A fitted model's guesses (not first-principles results).

Task: estimate the ML-r2SCAN with hybrid band edges result for a film of a-Ti$_{0.6}$Ca$_{0.4}$O$_{1.6}$ on GaN (remark: a learned potential made the glass; this method failed a lab check).
Answer: conduction band discontinuity (Ti$_{0.6}$Ca$_{0.4}$O$_{1.6}$ relative to GaN) 1.20 eV

Q: What does ML-r2SCAN+rVV10 give for triclinic NpInHg$_{6}$Bi$_{3}$H$_{2}$I$_{14}$ (space group #2)?
A: The ΔH$_{f}$ is -0.44 eV atom⁻¹.

Q: What does ML-r2SCAN+rVV10 give for the P6$_{3}$/mmc Ti$_{2}$InN(0001)/P6/mmm TiB$_{2}$(10$\bar{1}$1) interface (remark: this method failed a lab check)?
A: The work of interfacial separation is 4.78 J m-2.

Q: What does ML-r²SCAN give for Sb3Ag on amorphous HfO2 with 2 O/nm² between them (remark: a learned potential made the glass)?
A: The rigid work of separation is 1.35 J m-2.

Q: What does ML-r²SCAN give for Br-doped Ti at 600 K?
A: The Gibbs free energy of grain boundary segregation is -0.54 eV.

Task: estimate the ML model of the study of adsorption in HSE06 (starting from r2SCAN's structures) result for the (010) face of orthorhombic Ag$_{4}$Au$_{3}$ (space group #71).
Answer: H adsorption energy (HSE06) 0.08 eV

Q: What does ML-HSE06 give for orthorhombic MgZn$_{2}$O$_{3}$ (space group #36)?
A: The electronic contribution to the dielectric constant is 3.33.

Task: estimate the ML-r²SCAN result for the (100) surface of Ti6Ir6OsAl (space group C2/m).
Answer: surface energy γ 2.36 J m-2

Q: What does ML-r2SCAN on a learned potential's paths give for Ni vacancy migration in trigonal Y$_{7}$Co$_{2}$Si$_{2}$Ni$_{6}$ (space group #164) (path: the easiest)?
A: The diffusion energy barrier is 1.26 eV.

Task: estimate the ML-r2SCAN with HSE06's shift result for amorphous Al72Si28 oxynitride with 50% N (remark: a learned potential made the glass; this method failed a lab check).
Answer: predicted Tauc band gap 4.68 eV

Q: What does ML-r2SCAN+rVV10 give for the Pnma LaInO$_{3}$(110)/P$\bar{3}$m1 Ag$_{2}$BaS$_{2}$(0001) interface (remark: this method failed a lab check)?
A: The work of interfacial separation is 0.90 J m-2.

Q: What does ML-r²SCAN give for Gd2TaZn7IrO21 (space group Cm)?
A: The electron band mass is 6.9 m0.

Task: estimate the ML-r²SCAN result for cubic Ni$_{2}$CoPt$_{3}$ (space group #217).
Answer: plasma frequency 5.62 eV

Q: What does ML-r2SCAN+rVV10 with HSE06 band edges give for P-3m1 MgBr2(0001) on Fddd SrN6(001)?
A: The ΔE$_{v}$ (MgBr$_{2}$ relative to SrN$_{6}$) is -0.45 eV.

Task: estimate the ML-r2SCAN with HSE06 band edges result for a NbGa$_{3}$/AlSb(110) stack (remark: this method failed a lab check).
Answer: electron injection barrier 0.97 eV

Task: estimate the ML-r²SCAN result for the point defect V$_\text{Mn}$ (q = 0) in cubic Mn$_{2}$RhAl (space group #216) (Mn-rich growth conditions).
Answer: formation enthalpy 0.57 eV